According to ML-r²SCAN and r²SCAN+rVV10, ZnIn₂SiP₄ [#121] has a high-frequency relative permittivity of 9. According to ML-r²SCAN+rVV10 with HSE06 band edges, Ag (001) on top of ScPO₄ (100) has an electron Schottky barrier of 1.8 eV. At the ML-DFT (r2SCAN) level, amorphous ZrO₂-Ta₂O₅-SrO (molar ratio 73.6:9.9:16.5) (remark: a learned potential made the glass) shows a static dielectric constant of 21. According to ML-r²SCAN with HSE06 band edges, Cu on Mg's site in MgSeO4 [Pnma] (remark: further charges may be stable) has an ε(0/+1) − Ev of 0.9 eV. According to ML-r²SCAN+rVV10, amorphous Ta75Ga25 oxide (remark: a learned potential made the glass) has an E-modulus of 89 GPa. At the ML-DFT (r2SCAN) level, Al₅CuGe₂Te₁₀ [#9] (evaluated at temperature T = 300 K) shows an isotopically pure lattice thermal conductivity of 1.5 W/(m K). According to ML-HSE06+SOC, Al₀.₆₈₇₅Ga₀.₃₁₂₅P₀.₆₂₅Sb₀.₃₇₅/GaAs, coherently strained to (001)-oriented AlAs (remark: this method failed a lab check) has a valence-band offset (Al₀.₆₈₇₅Ga₀.₃₁₂₅P₀.₆₂₅Sb₀.₃₇₅ minus GaAs) of 0.0 eV. At the ML-r²SCAN+rVV10 level, amorphous Te₇₂Ge₂₂Se₆ (remark: a learned potential made the glass) shows an energy of formation ΔEf of 0.1 eV per atom. According to ML-r²SCAN+rVV10 with HSE06 band edges, I4/mmm HfH2(101) on P-3m1 CaMg2Sb2(10-11) (remark: this method failed a lab check) has an electron Schottky barrier of 0.4 eV. At the ML-DFT (r2SCAN) level, the (10-10) surface of MoO3 [P31m] shows an E_vac − E_VBM of 8.7 eV. At the ML-r²SCAN+rVV10 level, amorphous SiO₂-SnO₂ (49 mol% SnO₂, balance SiO₂) (remark: a learned potential made the glass) shows a density ρ of 4.2 g/cc. According to ML-r²SCAN+rVV10, Rb₃La₂ScSe₆ [#12] has a formation energy from the elements of -2.0 eV per atom.